Estimated by a model fitted to DFT

At the ML-estimated r2SCAN level, Ru atom at an interstitial site in charge state +2 in ZrO2 (monoclinic) shows a kinetic barrier to long-range diffusion of 3.32 eV.